Ca₅In₆Cu₂Ni [P6̄2m, hexagonal] by ML-DFT (r2SCAN) -> sunlight absorbed by an opaque piece 35.9 %
Nb₁₈Al₂Si₁₅P₃ [Cmc2₁, orthorhombic] by ML-DFT (r2SCAN) -> sunlight absorbed by an opaque piece 44.1 %
HfPt₇Si₂ [I4/mmm, tetragonal] by ML-DFT (r2SCAN) -> sunlight absorbed by an opaque piece 44.6 %
In₂LiAl₉ [P4/mmm, tetragonal] by ML-DFT (r2SCAN) -> sunlight absorbed by an opaque piece 11.3 %
MnMg₃Al₂ [Pnma, orthorhombic] by ML-DFT (r2SCAN) -> sunlight absorbed by an opaque piece 30.5 %
Ba₂SrLa₂Ag₃Sn₁₀ [P4/mmm, tetragonal] by ML-DFT (r2SCAN) -> sunlight absorbed by an opaque piece 36.2 %
HfRh₅As [P4/mmm, tetragonal] by ML-DFT (r2SCAN) -> sunlight absorbed by an opaque piece 40.5 %
Ca₃CuAg₂Pt₂ [Cmc2₁, orthorhombic] by ML-DFT (r2SCAN) -> sunlight absorbed by an opaque piece 40.9 %
Ti₅As₆Zn [Cmmm, orthorhombic] by ML-DFT (r2SCAN) -> sunlight absorbed by an opaque piece 49.0 %
BaRhAuBi₂ [P2₁/m, monoclinic] by ML-r2SCAN+rVV10 -> sunlight absorbed by an opaque piece 45.3 %
Y₂SbC [R3̄m, rhombohedral] by ML-DFT (r2SCAN) -> sunlight absorbed by an opaque piece 49.5 %
HfPd₈P₂ [C2/m, monoclinic] by ML-DFT (r2SCAN) -> sunlight absorbed by an opaque piece 43.1 %
Y₂ScTe₃ [Immm, orthorhombic] by ML-r2SCAN+rVV10 -> sunlight absorbed by an opaque piece 47.6 %
Ti₂Ta₂Cr [C2/m, monoclinic] by ML-DFT (r2SCAN) -> sunlight absorbed by an opaque piece 37.3 %
Ti₂PtS₅ [Cmcm, orthorhombic] by ML-r2SCAN+rVV10 -> sunlight absorbed by an opaque piece 63.4 %
Mg₇Ga₄ [P6̄m2, hexagonal] by ML-DFT (r2SCAN) -> sunlight absorbed by an opaque piece 30.3 %
Mg₁₄Ta₂Mo₂N₁₉ [P3̄, trigonal] by ML-DFT (r2SCAN) -> sunlight absorbed by an opaque piece 78.3 %
Ca₃GePt [Pm3̄m, cubic] by ML-DFT (r2SCAN) -> sunlight absorbed by an opaque piece 51.1 %
Sr₂Ga₄Si₂PdAu [C2, monoclinic] by ML-DFT (r2SCAN) -> sunlight absorbed by an opaque piece 41.2 %
LaTa2Ni3 [P4/mmm] by ML-DFT (r2SCAN) -> sunlight absorbed by an opaque piece 40.9 %
Zr₂AlSi₃ [Amm2, orthorhombic] by ML-DFT (r2SCAN) -> sunlight absorbed by an opaque piece 47.0 %
La₂Mg₄SiAg [Amm2, orthorhombic] by ML-DFT (r2SCAN) -> sunlight absorbed by an opaque piece 40.0 %
ZrIrAs [P6̄2m, hexagonal] by ML-DFT (r2SCAN) -> sunlight absorbed by an opaque piece 48.5 %
CuBiNi₂O₆ [I4mm, tetragonal] by ML-r2SCAN+U -> sunlight absorbed by an opaque piece 69.5 %